Machine-learning estimates, not calculations

Formula; Space group; Case; Method; Remark; Result
o-hafnium oxide; #29; carbon–silicon complex (C_Hf–Si_Hf); ML-predicted HSE06 hybrid DFT; shallow levels aren't counted; (+2/+1) double donor level above the valence band 0.83 eV
HfSiO4; I41/amd; C on O's site next to Y on Hf's site; ML-estimated HSE06 hybrid DFT; shallow levels aren't counted; (+3/+2) triple donor level above the valence band 2.67 eV
wurtzite GaN; P63mc; Hf on Ga's site next to Re on Ga's site; surrogate HSE06 hybrid DFT; shallow levels aren't counted; (+4/+3) transition level above the valence band 0.15 eV
bixbyite In2O3; Ia-3; Cu on In's site next to Mo on In's site; ML-predicted HSE06 hybrid DFT; shallow levels aren't counted; (+3/+2) triple donor level above the valence band 0.24 eV
α-alumina; -; carbon–sodium complex (C_Al–Na_Al); ML-HSE06 hybrid DFT; shallow levels aren't counted; (+1/0) donor level above the valence band 1.13 eV
sinoite (disilicon dinitride oxide); -; iodine–strontium complex (I_N–Sr_Si); ML-estimated HSE06 hybrid DFT; shallow levels aren't counted; (+1/0) donor level above the valence band 1.95 eV
h-boron nitride; -; chlorine–chromium complex (Cl_i–Cr_i); ML-HSE06 hybrid DFT; shallow levels aren't counted; (+3/+2) triple donor level above the valence band 0.58 eV
B1 magnesium oxide; -; boron–antimony complex (B_Mg–Sb_Mg); surrogate HSE06 hybrid DFT; shallow levels aren't counted; (−1/−2) double acceptor level above the valence band 6.29 eV
wurtzite zinc oxide; -; beryllium–cobalt complex (Be_Zn–Co_i); ML-estimated HSE06 hybrid DFT; shallow levels aren't counted; (+3/+2) triple donor level above the valence band 0.46 eV
hexagonal lanthanum oxide; -; germanium–nitrogen complex (Ge_La–N_i); ML-estimated HSE06 hybrid DFT; shallow levels aren't counted; (0/−2) transition level above the valence band 3.55 eV
4H-SiC; P63mc; F on C's site next to Na on C's site; ML-predicted HSE06 hybrid DFT; shallow levels aren't counted; (0/−1) acceptor level above the valence band 2.04 eV
beta-gallium oxide; #12; carbon–iron complex (C_Ga–Fe_Ga); surrogate HSE06 hybrid DFT; shallow levels aren't counted; (+2/+1) double donor level above the valence band 0.7 eV